compound & symmetry & system & method & remark & result \\
\hline
RbK3Cd2Pb2 & Pm & Li on Cd's site, in the growth that favours it most & ML-r²SCAN with HSE06 band edges & further charges may be stable & formation energy with the Fermi level at midgap 0.4 eV \\
tetragonal Cs$_{2}$HgO$_{2}$(001)/rhombohedral RbSmSe$_{2}$(0001) interface & - & - & ML-r²SCAN+rVV10 with HSE06 band edges & 4f levels left out & VBM of Cs$_{2}$HgO$_{2}$ relative to RbSmSe$_{2}$ -1.0 eV \\
magnesium silicon oxynitride glass (Si/(Mg+Si) = 0.32, N/(N+O) = 0.29) & - & - & an ML model of a learned potential & - & mass density ρ$_{m}$ 2.9 g/cm³ \\
cubic YAuP (yttrium gold phosphide) & P2$_{1}$3, No. 198 & - & ML-r²SCAN & - & predicted band gap 0.0 eV \\
Ca12FeAu6 & R-3 & (0001) surface & an ML model of the study of adsorption in HSE06 (starting from r²SCAN's structures) & - & adsorption energy E$_{ads}$ of S at the HSE06 level -2.8 eV \\
hexagonal Ba$_{4}$CuPS$_{3}$ & P6$_{3}$/mmc, No. 194 & - & ML-r²SCAN & - & predicted band gap 0.6 eV \\
trigonal AgCu$_{3}$Ge$_{2}$S$_{6}$Se$_{2}$Sr$_{2}$ & P3, No. 143 & - & an ML model of a calculation of effective masses (r²SCAN on HSE06's structure, without spin-orbit coupling) & - & average hole effective mass 1.2 m0 \\
cubic CaHfN$_{2}$ (calcium hafnium nitride) & Fd$\bar{3}$m, No. 227 & point defect Ag$_{Hf}$ & ML-HSE06 & further charges may be stable & E(0/-) - E$_{VBM}$ 0.2 eV \\
Fm-3m Li2Te(111) on Pn-3m Cu2O(111) & - & - & ML-r²SCAN+rVV10 with HSE06 band edges & - & VBM of Li$_{2}$Te relative to Cu$_{2}$O -0.4 eV \\
YZn12 on Si(110) & - & - & ML-r²SCAN & - & interface energy E$_{int}$ 0.9 J/m2 \\
orthorhombic Zn$_{2}$SnO$_{4}$(010) [spinel (110)]/antifluorite Na$_{2}$Te(110) junction, coincidence cell 2 & - & - & ML-r²SCAN+rVV10 & this method failed a lab check & ideal work of separation 1.2 J/m2 \\
tetragonal In$_{2}$O$_{4}$S$_{2}$Sr$_{3}$ & I4/mmm, No. 139 & - & ML-r²SCAN & - & shear modulus 38 GPa \\
R-3m Bi(0001) on R-3c LaAlO3(10-14) & - & - & ML-r²SCAN+rVV10 with HSE06 band edges & this method failed a lab check & Schottky barrier Φ$_{n}$ 1.8 eV \\
4M-FSeY & - & point defect F$_{Se}$ & ML-HSE06 & further charges may be stable & E(+/0) - E$_{VBM}$ 3.0 eV \\
monoclinic As$_{2}$BaO$_{8}$Sn & C2/m, No. 12 & - & ML-HSE06 & - & electronic dielectric constant 2.9 \\
fcc Co(100)/orthorhombic BaSi$_{2}$O$_{5}$(100) & - & - & ML-r²SCAN+rVV10 with HSE06 band edges & this method failed a lab check & Schottky barrier Φ$_{n}$ 2.5 eV \\
tetragonal Ba$_{4}$BiOP & I4mm, No. 107 & (001)-oriented surface, from the bulk band edges & ML-r²SCAN+rVV10 & - & ionization potential (IP) 3.1 eV \\
BaMgS2 & I-42d & - & ML-r²SCAN & - & E$_{form}$ -2.0 eV atom⁻¹ \\
silicon lanthanum tantalum oxynitride glass (La/(Si+La+Ta) = 0.37, Ta/(Si+La+Ta) = 0.2, N/(N+O) = 0.28) & - & - & ML-r²SCAN & a learned potential made the glass & energy of formation (E$_{form}$) -2.7 eV atom⁻¹ \\
triclinic Al$_{2}$HNa$_{4}$O$_{13}$Si$_{3}$Y & P$\bar{1}$, No. 2 & - & ML-HSE06 & - & predicted band gap 6.2 eV \\
Ge$_{0.49}$Te$_{0.26}$Se$_{0.25}$ glass & - & - & ML-HSE06 & a learned potential made the glass & predicted electronic gap not counting tail states 1.5 eV \\
tetragonal Na$_{2}$CoP$_{2}$O$_{7}$ & - & - & ML-r²SCAN+U & - & E$_{form}$ -2.3 eV atom⁻¹ \\
Y$_{0.65}$Mg$_{0.2}$Si$_{0.15}$O$_{1.48}$ glass & - & - & ML-HSE06 & a learned potential made the glass & predicted band gap E$_{g}$ including band-tail states 5.1 eV \\
rhombohedral CaSe$_{12}$Te$_{2}$Tl$_{4}$Zr & R3, No. 146 & (0001)-oriented surface & ML-r²SCAN & - & surface formation energy 0.1 J/m2 \\